crystal	symmetry	theory	remark	predicted band gap Eg [eV]
LiSr4B3N6	P-3	ML-DD-r2SCANH with spin-orbit coupling	-	4.28
Ca1 Cd1 I4	P2/m	ML-hybrid DFT (HSE06)	-	3.32
ZnMoO4	Cc	ML-hybrid DFT (HSE06)	-	4.79
Br1 Cd1 Cl2 Na1	R-3m	ML-hybrid DFT (HSE06)	-	4.57
Ag4 S1 Te1	C2/c	ML-hybrid DFT (HSE06)	-	0.24
Ag1 I8 Mg2 Nb2	P-1	ML-hybrid DFT (HSE06)	-	1.10
Cu1 Na2 O12 P4	P2_1	ML-hybrid DFT (HSE06)	-	4.51
B1 F6 K2	Cm	ML-hybrid DFT (HSE06)	-	4.10
As1 Bi1 I1 S1 Sb1 Te3	Pm	ML-hybrid DFT (HSE06)	-	0.93
Br6 Mg1 Rb4	R-3c	ML-hybrid DFT (HSE06)	-	5.15
Ge1 O4 Zn3	P-1	ML-HSEsol	-	2.64
Br1 H5 Sr3	Cmcm	ML-hybrid DFT (HSE06)	-	3.42
Cr1 F4 O2	P-1	ML-hybrid DFT (HSE06)	-	1.51
Dy3 O12 Sb5	I-43m	ML-hybrid DFT (HSE06)	4f levels left out	4.30
Ba1 O8 Si1 V2	P-3	ML-hybrid DFT (HSE06)	-	4.80
La2 Ni1 S5 Zn1	Cmc2_1	ML-hybrid DFT (HSE06)	-	1.59
Cl6 Cs1 In1 Pb1	P312	ML-hybrid DFT (HSE06)	-	4.66
LaTiAsO2	Cmcm	ML-hybrid DFT (HSE06)	-	0.00
Na1 Rb1 Se3	Cmc2_1	ML-hybrid DFT (HSE06)	-	1.57
Ba2 Cu1 Pd2	C2/c	ML-hybrid DFT (HSE06)	-	0.00
Co1 F48 K8 Li8 Pb7	C2	ML-PBE0	-	4.66
K2WCl2F4	C2/m	ML-hybrid DFT (HSE06)	-	2.28
Cu1 Mn1 Na1 O8 Sc3 Sn1	P2/m	ML-DD-r2SCANH with spin-orbit coupling	-	2.96
Gd3 In1 O18 Sc2 W3	P2_1	ML-hybrid DFT (HSE06)	-	4.61
Ga1 O7 P5 Sr1	Cmcm	ML-hybrid DFT (HSE06)	-	2.57
B3 F12 La1	I4_1/a	ML-hybrid DFT (HSE06)	-	9.55
Pd8 Sn1 Ti2	C2/m	ML-hybrid DFT (HSE06)	-	0.00
O2 Rb1 Yb1	I4_1/amd	ML-hybrid DFT (HSE06)	-	4.48
SrLu2O4	Pnma	ML-hybrid DFT (HSE06)	-	5.26
Cu2MgGeO4	Pc	ML-hybrid DFT (HSE06)	-	1.46
MgGa2Te2Se2	C2	ML-evGW0	-	2.87
In2 O12 W3	Ia-3d	ML-GW (G₀W₀@r2SCAN)	-	7.09